Surrogate-model predictions

[ML-predicted HSE06] Si2N2O [Cmc21], C on O's site next to Ti on Si's site: binding energy (positive if they attract) (between neutral defects) = -0.12 eV
[ML-estimated HSE06] zircon-type ZrSiO4, Mn_Si–Be_i pair: binding energy (positive if they attract) (Fermi level at the valence band's top) = -1.43 eV
[ML-predicted HSE06] ordered Hf0.5Zr0.5O2 [Pc], F_O–Hf_O pair, an ordered alloy: binding energy (positive if they attract) (F_O(+1) + Hf_O(+2) → F_O–Hf_O(+3)) = 0.07 eV
[ML-estimated HSE06] cubic InP [F-43m], P_In–Sr_In pair: binding energy (positive if they attract) (P_In(+2) + Sr_In(-1) → P_In–Sr_In(+1)) = 0.95 eV
[estimated HSE06] wurtzite GaN [P63mc], Cu_Ga–F_N pair: binding energy (positive if they attract) (Cu_Ga(-2) + F_N(+2) → Cu_Ga–F_N(0)) = 2.79 eV
[surrogate HSE06] monoclinic HfO2 [P21/c], Be_Hf–Cu_Hf pair: binding energy (positive if they attract) (Be_Hf(-2) + Cu_Hf(-2) → Be_Hf–Cu_Hf(-4)) = -0.1 eV
[surrogate HSE06] diamond-cubic Ge, P_Ge–Ti_Ge pair: binding energy (positive if they attract) (Fermi level at the conduction band's bottom) = 0.24 eV
[estimated HSE06] c-In2O3, Be_In–H_i pair: binding energy (positive if they attract) (Fermi level at the conduction band's bottom) = 1.11 eV
[ML-predicted HSE06] 2H-AlN, C_Al–Zn_Al pair: binding energy (positive if they attract) (C_Al(+1) + Zn_Al(0) → C_Al–Zn_Al(+1)) = 0.88 eV
[surrogate HSE06] 4H-SiC, As_C–K_Si pair: binding energy (positive if they attract) (Fermi level at mid-gap) = 1.17 eV
[ML-HSE06] CuAu-type In0.5Ga0.5As, Sn_In–Zn_In pair, an ordered alloy: binding energy (positive if they attract) (Sn_In(+1) + Zn_In(-1) → Sn_In–Zn_In(0)) = 0.25 eV
[ML-estimated HSE06] CaF2 [Fm-3m], C on Ca's site next to Te on F's site: binding energy (positive if they attract) (C_Ca(+2) + Te_F(+3) → C_Ca–Te_F(+5)) = 1.05 eV
[ML-HSE06] cubic BN, P_N–H_i pair: binding energy (positive if they attract) (P_N(0) + H_i(+1) → P_N–H_i(+1)) = 0.66 eV
[ML-estimated HSE06] diamond cubic Si [Fd-3m], vacancy of Si next to interstitial Co: binding energy (positive if they attract) (v_Si(-2) + Co_i(0) → v_Si–Co_i(-2)) = 2.01 eV
[estimated HSE06] baddeleyite (ZrO2), In_Zr–Te_O pair: binding energy (positive if they attract) (Fermi level at mid-gap) = 0.64 eV
[estimated HSE06] alpha-quartz GeO2 [P3121], Zr_Ge–Zr_Ge pair: binding energy (positive if they attract) (Zr_Ge(0) + Zr_Ge(0) → Zr_Ge–Zr_Ge(0)) = -0.01 eV
[surrogate HSE06] zinc blende BAs, Va_B–Fe_i pair: binding energy (positive if they attract) (v_B(-1) + Fe_i(0) → v_B–Fe_i(-1)) = 2.71 eV
[surrogate HSE06] wurtzite BeO [P63mc], Si_Be–Va_Be pair: binding energy (positive if they attract) (between neutral defects) = 11.48 eV
[surrogate HSE06] zinc blende GaAs [F-43m], Cl_As–Va_As pair: binding energy (positive if they attract) (between neutral defects) = 1.4 eV
[estimated HSE06] HfSiO4 [I41/amd], Be_Si–N_i pair: binding energy (positive if they attract) (Be_Si(-2) + N_i(+1) → Be_Si–N_i(-1)) = 2.2 eV
[ML-HSE06] α-Al2O3 [R-3c], Be on Al's site next to Hf on Al's site: binding energy (positive if they attract) (Be_Al(-1) + Hf_Al(-1) → Be_Al–Hf_Al(-2)) = 0.08 eV
[ML-estimated HSE06] beta-Ga2O3 [C2/m], In on Ga's site next to P on O's site: binding energy (positive if they attract) (between neutral defects) = -0.07 eV
[ML-estimated HSE06] tetragonal SnO, P_O–Y_Sn pair: binding energy (positive if they attract) (P_O(-1) + Y_Sn(+1) → P_O–Y_Sn(0)) = 0.3 eV
[ML-HSE06] wurtzite ZnO [P63mc], interstitial Mn next to interstitial Mn: binding energy (positive if they attract) (Mn_i(0) + Mn_i(0) → Mn_i–Mn_i(0)) = 0.93 eV